Surrogate-model predictions

Calculations on LiAg2F6 (space group C2/c) with ML-r2SCAN meta-GGA yield an electron effective mass of 6.5 m₀.
With ML-r²SCAN+rVV10, we obtain for ordered LuI0.5Br2.5 (space group Fdd2, No. 43) an electron effective mass of 1.30 m₀.
Calculations on MgB3N (space group Immm, No. 71) with ML-r2SCAN meta-GGA yield an electron effective mass of 0.38 m₀.
Calculations on BiV7O19 (space group P-6c2) with ML-r2SCAN meta-GGA yield an electron effective mass of 5.5 m₀.
Calculations on ordered KGaTe0.5S1.5 (space group Cm, No. 8) with ML-r²SCAN+rVV10 yield an electron effective mass of 0.45 m₀.
With ML-r²SCAN+rVV10, we obtain for C10Na14MnN4O8 (space group P-1) an electron effective mass of 2.56 m₀.
With ML-r2SCAN meta-GGA, we obtain for BiGa(SbO4)2 (space group C2/m, No. 12) an electron effective mass of 0.50 m₀.
With ML-r2SCAN meta-GGA, we obtain for CaSnO3 (calcium stannate) (space group R-3c, No. 167) an electron effective mass of 0.36 m₀.
Calculations on Fr2LiScF6 (space group Fm-3m) with ML-r2SCAN meta-GGA yield an electron effective mass of 18.3 m₀.
Calculations on ordered Ba0.5Sr0.5LiP (space group P-3m1, No. 164) with ML-r²SCAN+rVV10 yield an electron effective mass of 0.53 m₀.
With ML-r²SCAN+rVV10, we obtain for K2Ag4TeP2Au2Se12 (space group Imm2, No. 44) an electron effective mass of 0.52 m₀.
Calculations on HgBe4TeSe3 (space group Cm, No. 8) with ML-r2SCAN meta-GGA yield an electron effective mass of 0.42 m₀.
With ML-r²SCAN+rVV10, we obtain for CH3Br (space group Cmc21, No. 36) an electron effective mass of 0.93 m₀.
With ML-r2SCAN meta-GGA, we obtain for YHMo2O8 (space group P-1) an electron effective mass of 4.5 m₀.
Calculations on ordered K0.5Na0.5MgH3 (space group C2/c, No. 15) with ML-r2SCAN meta-GGA yield an electron effective mass of 0.56 m₀.
With ML-r²SCAN+rVV10, we obtain for C34H18O20Sr5 (space group P-1) an electron effective mass of 9.4 m₀.
With ML-r2SCAN meta-GGA, we obtain for LiB2C5N (space group Imm2, No. 44) an electron effective mass of 0.39 m₀.
Calculations on KNa4ScIn4S10 (space group P3, No. 143) with ML-r2SCAN meta-GGA yield an electron effective mass of 0.38 m₀.
With ML-r2SCAN meta-GGA, we obtain for SnLa3VO8 (space group Cmcm, No. 63) an electron effective mass of 6.7 m₀.
Calculations on TbInZrS5 (space group Cmc21, No. 36) with ML-r²SCAN+rVV10 yield an electron effective mass of 0.90 m₀.
Calculations on ordered Hg0.5Cd0.5In2Se4 (space group F-43m, No. 216) with ML-r²SCAN+rVV10 yield an electron effective mass of 0.072 m₀.
Calculations on VTeOF7 (space group Cm, No. 8) with ML-r²SCAN+rVV10 yield an electron effective mass of 16.4 m₀.
Calculations on C22H32NiO4P2S4 (space group P-1, No. 2) with ML-r²SCAN+rVV10 yield an electron effective mass of 14.3 m₀.
Calculations on LiGd(CO3)2 (space group C2/c) with ML-r2SCAN meta-GGA yield an electron effective mass of 21.4 m₀.
Calculations on Li3Na2InO4 (space group P21/c) with ML-r2SCAN meta-GGA yield an electron effective mass of 0.45 m₀.
With ML-r2SCAN meta-GGA, we obtain for BaZnPtTe3 (space group Pmn21, No. 31) an electron effective mass of 0.42 m₀.
With ML-r2SCAN meta-GGA, we obtain for Ag3HgF6 (space group P21/c, No. 14) an electron effective mass of 10.2 m₀.
Calculations on Os2OF8 (space group C2/m, No. 12) with ML-r²SCAN+rVV10 yield an electron effective mass of 8.2 m₀.
Calculations on BaCaGaF7 (space group P21/c, No. 14) with ML-r2SCAN meta-GGA yield an electron effective mass of 0.59 m₀.
Calculations on Mn2VS3 (space group P-3m1) with ML-r²SCAN+rVV10 yield an electron effective mass of 2.22 m₀.
With ML-r2SCAN meta-GGA, we obtain for Sc9Nb5WO29 (space group P-43m, No. 215) an electron effective mass of 3.2 m₀.
With ML-r2SCAN meta-GGA, we obtain for Ti4Ta2O13 (space group Pc, No. 7) an electron effective mass of 2.36 m₀.